Output of a DFT surrogate for possibly hypothetical materials

Compound  Functional  Minimum interfacial distance [Å]
P-3m1 PtSe2(0001) on Fm-3m ZrN(100)  ML-r2SCAN+rVV10  2.77
LaSn₃(100)/AlN(101̄0) interface  ML-r2SCAN+rVV10  2.35
LiTl(110)/NdGa₂(0001) interface  ML-r2SCAN+rVV10  2.88
PtCoO₂(0001)/Al₄C₃(0001) interface  ML-r2SCAN+rVV10  2.17
Ru(101̄1)/Ba₂TiSi₂O₈(100) interface  ML-r2SCAN+rVV10  2.04
C2/m NiPS3(001) on Pnma SrZnO2(001)  ML-r2SCAN+rVV10  2.97
Li₂PdO₂(011)/Ba₃MgNb₂O₉(011̄1) interface, fit 3  ML-r2SCAN+rVV10  1.84
Au₂O₃(100)/CdGeAs₂(110) interface  ML-r2SCAN+rVV10  1.73
SiO₂(100) [P4₃2₁2]/tetragonal SiS₂(110) interface  ML-r2SCAN+rVV10  1.57
P212121 Rb2S5(001) on P63mc BeO(10-10)  ML-r2SCAN+rVV10  2.48
cubic TaN(100)/KAgO(110) interface  ML-r2SCAN+rVV10  1.98
SiTe₂(0001)/B₆P(101̄1) interface, fit 3  ML-r2SCAN+rVV10  2.11
ThNi₂(101̄1)/CaGeN₂(110) interface  ML-r2SCAN+rVV10  1.92
Ta₃B₂(110)/tetragonal ZrO₂(100) interface  ML-r2SCAN+rVV10  2.03
Fm-3m GeTe(110) on P42/mnm MgF2(101), fit 2  ML-r2SCAN+rVV10  2.87
hexagonal Si₃N₄(0001)/hexagonal CdSe(112̄0) interface  ML-r2SCAN+rVV10  2.16
YSi(111)/BiO₂(111̄) interface  ML-r2SCAN+rVV10  1.75
Pmn21 Cu2CdSiS4(010) on R-3m GeSb2Te4(0001)  ML-r2SCAN+rVV10  3.29
Hf(0001)/Cu₃Al(100) interface, fit 4  ML-r2SCAN+rVV10  2.59
Si₂N₂O(110)/YFeO₃(001) interface  ML-r2SCAN+rVV10  1.65
Na₃OCl(110)/K₂HgO₂(110) interface  ML-r2SCAN+rVV10  2.34
MgF₂(101)/Ca₃V₂O₈(112̄) interface  ML-r2SCAN+rVV10  2.01
RbHoO₂(101̄4)/V₆C₅(0001) interface  ML-r2SCAN+rVV10  1.80
R-3 CaPtF6(01-12) on I4/mmm Ca4Sb2O(001)  ML-r2SCAN+rVV10  2.18
Pm-3m TiRu(110) on Ibam Ba2ZnBi2(011)  ML-r2SCAN+rVV10  2.75
AlInP₂(100) [zincblende (110)]/TiNiSn(100) interface  ML-r2SCAN+rVV10  2.19
P-3c1 Mg4Nb2O9(0001) on F-43m NiMnSb(111)  ML-r2SCAN+rVV10  2.05
PtP₂(110)/Y₃Al₅O₁₂(110) interface  ML-r2SCAN+rVV10  1.67
NiGe(101)/SrCaSi(100) interface  ML-r2SCAN+rVV10  2.36
BaTe(100)/Mg(0001) interface, fit 2  ML-r2SCAN+rVV10  2.97
F-43m BP(110) on R-3m Ba3V2O8(01-12)  ML-r2SCAN+rVV10  1.46
fcc Co(111)/NiGe(001) interface  ML-r2SCAN+rVV10  2.31